ML-r2SCAN+rVV10 predicts that the (100) surface of Bi2Se2S (Pnma) has an ionization potential of 5.5 eV.